Calculated results with some random noise added

beta-SiC, N_C-P_Si pair | approximate HSE06 | neutral-state association energy -1.11 eV
ZB GaAs, N atom occupying an As site beside C on the As site | approximate HSE06 | binding energy associated with C_As(-1) + N_As(0) → C_As–N_As(-1) -0.59 eV
beta-Ga2O3 (C2/m), C_O-Ca_Ga pair | approximate HSE06 (remark: the host may rearrange around C_O–Ca_Ga(+1)) | transition level above valence band (+1/0) 2.15 eV
Mo (Im-3m), Ru_Mo-V_Mo pair, bcc | approximate r2SCAN | activation energy for migration (in all three dimensions) 1.41 eV
Si2N2O (Cmc21), interstitial Sn, q = 0, orthorhombic | approximate r2SCAN | migration barrier (along [0 0 1]) 1.1 eV
wurtzite AlN, C on N's site next to interstitial H | approximate HSE06 | complex binding energy for total charge +1 1.05 eV
polar orthorhombic HfO2, F on O's site next to Ti on Hf's site | approximate HSE06 | transition level above valence band (+2/+1) 0.42 eV
α-quartz SiO2, S-on-O substitution paired with one Cu atom in an interstitial position at nearest-neighbour distance | approximate HSE06 (remark: the host may rearrange around S_O–Cu_i(-1); the host may rearrange around Cu_i(-1)) | binding energy (positive if they attract) (S_O(0) + Cu_i(-1) → S_O–Cu_i(-1)) 0.75 eV
InP, +1 state of B in interstitial configuration, zinc-blende | approximate r2SCAN | migration barrier (in all three dimensions) 0.61 eV
rutile SnO2, 1NN complex of Sb occupying one Sn site with the F_O substitutional defect | approximate HSE06 | binding energy (positive if they attract) (between neutral defects) -0.28 eV
c-Si, Se at a Si site beside substitutional Au on the Si sublattice | approximate HSE06 | binding energy for E_F pinned at mid-gap 1.73 eV
zinc-blende ZnS (F-43m), interstitial H immediately neighbouring a single Cl atom replacing S | approximate HSE06 | binding energy (attraction positive) for Cl_S(+1) + H_i(-1) → Cl_S–H_i(0) 1.45 eV